To the reader: each result here is what a machine-learned model estimates the named functional would give, not a calculation or measurement. Some random noise has been added.

Modelling the Cu adatom with Bi on the Se sublattice as its nearest neighbour in monolayer MoSe2 with estimated HSE06, one finds that the defect-pair binding energy (all species neutral, positive for attraction) is 0.95 eV.
Method: estimated HSE06; property: neutral complex binding energy; structure: an interstitial Cu atom with substitutional W on the Si site as its nearest neighbour in orthorhombic Si2N2O; value: 4.0 eV.
Note that the estimated HSE06 pair binding energy (energy of the isolated neutral defects minus that of the neutral pair) for a single W adatom immediately neighbouring H substituting for Mo in monolayer MoTe2 is 3.6 eV.
If estimated HSE06 is used for the nearest-neighbour pair of interstitial Au and an extra N atom between lattice sites in monoclinic HfO2, the resulting binding energy (energy released when two neutral defects form a neutral pair) is about 1.6 eV.
What does estimated HSE06 give for the neutral binding energy (referenced to the two isolated neutral defects, positive if pairing is favoured) of one Co atom in an interstitial position and the O_i defect in adjacent positions in the polar orthorhombic HfO2 lattice? 2.49 eV.
Estimated HSE06 | the La_Si substitutional defect as a nearest neighbour of Cl on the O sublattice in Si2N2O (Cmc21) | defect binding energy (pair and separate parts all uncharged, positive means bound) | about 6.4 eV
If you need the defect-pair binding energy (all species neutral, positive for attraction) for Sc at an interstitial site paired with the B-on-Si substitution at nearest-neighbour distance in Si3N4, estimated HSE06 gives about 5.40 eV.
In estimated HSE06, the pair binding energy associated with a pair of adjacent defects in wurtzite GaN comprising a single Al atom replacing Ga and the Ti-on-Ga substitution (remark: all defects neutral) is 1.18 eV.
Going by estimated HSE06, the pair binding energy (energy of the isolated neutral defects minus that of the neutral pair) for an interstitial W atom immediately neighbouring a single Mg atom replacing Si in hafnon, HfSiO4 should be about 7.68 eV.
According to estimated HSE06, the complex binding energy (sum of the two neutral formation energies minus that of the neutral pair) for monolayer WS2 with the Se_S substitutional defect sitting right next to a single Hf adatom equals -0.4 eV.
[estimated HSE06] The defect-pair binding energy (all species neutral, positive for attraction) for a complex of Bi occupying one Cd site and the C interstitial at nearest-neighbour separation in zinc-blende CdTe is about 1.5 eV.
For the first-neighbour pair formed by vanadium occupying one Ga site and a single O vacancy in crystalline InGaZnO4, with Ga and Zn ordered in rows, we find the estimated HSE06 pair binding energy (energy of the isolated neutral defects minus that of the neutral pair) to be about -0.2 eV.
